Surrogate-model predictions

{"formula": "SiC", "sg": "F-43m", "case": "Ca on Si moving with a neighbouring V_Si with charge +2, 3C", "xc": "ML-estimated r2SCAN", "migration barrier [eV]": 5.42}